| formula | space group | theory | energy of the next same-spin conduction band above the lowest conduction band [eV] |
|---|---|---|---|
| orthorhombic FeSr4Sb10O30 | Imm2, no. 44 | ML-r2SCAN+U | 1.53 |
| monoclinic NpCoSrO5 | C2/c, no. 15 | ML-r2SCAN+U | 0.11 |